Estimates, from a fitted model

Columns: ML-estimated bandgap [eV]; ML-estimated average volume per atom [Å³]; ML-estimated highest phonon frequency [cm^-1]; ML-estimated thermal conductivity [W/mK]; ML-estimated fusion temperature [K]
K$_2$Zn$_3$Ge$_2$Te$_8$: 1.17, 32.2, 252, 0.9, 899
AlGaH$_6$: 4.20, 10.40, 2132, 5.3, 458
LaMg$_2$H$_7$Ca: 2.80, 11.80, 1318, 4.5, 1180
Cd$_{0.9}$Zn$_{0.1}$S$_{0.9}$Se$_{0.1}$: 2.38, 24.7, 315, 4.2, 1546
Cu$_2$CdGeS$_{1.7}$Te$_{2.3}$: 1.25, 24.1, 341, 1.5, 1008
Fe$_6$Co$_3$W$_2$O$_{15}$: 1.76, 10.73, 739, 2.7, 1592
Cu$_2$CrGa$_3$O$_8$: 2.20, 10.07, 717, 4.5, 1708
Ba$_2$AsSbS$_5$: 1.95, 27.6, 400, 0.71, 1118
Li$_4$Be(GeSe$_3$)$_2$: 2.53, 21.1, 515, 1.4, 999
Na$_2$ZnSi$_2$S$_6$: 3.72, 22.2, 594, 1.4, 990
Cs$_{0.02}$Rb$_{1.98}$LiVS$_4$: 2.19, 27.6, 532, 1.1, 1011
Lu0.27Nd0.73VO4: 3.55, 14.03, 893, 6.0, 1977
P6$_3$mc Pb$_{0.78}$Cd$_{0.22}$I$_2$: 2.53, 39.7, 129, 0.35, 669
Ca$_2$CdSeS$_{4.5}$O$_{1.5}$: 2.36, 21.2, 678, 1.2, 995
Zn$_{0.95}$Cd$_{0.05}$Te: 2.23, 28.3, 188, 6.4, 1444
Lu$_{0.54}$Tb$_{0.46}$VO$_4$: 3.57, 13.25, 905, 6.6, 1996
Na$_6$SrLi$_3$Mg$_2$N$_5$: 1.99, 14.95, 609, 2.5, 1040
Ba$_6$S$_5$O: 3.40, 30.4, 274, 1.8, 2044
As6H8Cl2O9I2: 3.68, 15.93, 2215, 1.4, 465
CeEr$_{0.3}$S$_3$Tm$_{0.7}$: 1.31, 23.2, 326, 1.0, 1921
CuAl$_{0.9}$Ga$_{0.1}$O$_2$: 3.36, 10.30, 790, 6.2, 1825
In$_{1.85}$Cu$_{0.17}$Se$_{2.83}$: 1.30, 27.6, 238, 1.5, 1173
BaFe$_{0.5}$Ni$_{1.5}$Te$_3$: 0.15, 26.6, 235, 0.9, 1221
Zn0.24Cd0.76O: 2.51, 12.40, 409, 4.9, 1539